Surrogate-model predictions

estimated r2SCAN+rVV10 predicts that a film of FeGa3 (001) [P42/mnm] on CdSe (100) [F-43m] has an ideal work of separation (W_sep) of 1.79 J m-2.